Surrogate-model predictions

| crystal | method | remark | work of separation [J/m²] |
|---|---|---|---|
| I-43d Cu15Si4(110) on Fm-3m Ca(110) | estimated r²SCAN+rVV10 | - | 2.29 |
| Fm-3m ErSb(100) on I4/m Nb4N5(001) | estimated r²SCAN+rVV10 | - | 1.35 |
| Pd3Sn (111)/MgCl2 (0001) | estimated r²SCAN+rVV10 | this method failed a lab check: work of separation | 0.29 |
| LaGaO3 (001)/La2Zr2O7 (110) | estimated r²SCAN+rVV10 | - | 0.97 |